{"compound": "Sr2WO5", "space_group": "P-1", "system": "calculated at 300 K", "method": "ML-DFT-r2SCAN", "isotopically pure lattice thermal conductivity [W/(m K)]": 2.03}
{"compound": "Hf2Co5B4", "space_group": "P-6m2", "method": "ML-DFT-PBEsol", "bulk modulus [GPa]": 261}
{"compound": "Ba2CoSbO6", "space_group": "Fm-3m", "method": "ML-GW (G₀W₀@r2SCAN)", "estimated band gap [eV]": 1.73}
{"compound": "KMo3N4", "space_group": "P-3m1", "method": "ML-DFT-r2SCAN", "resistivity at 300 K [μΩ cm]": 69}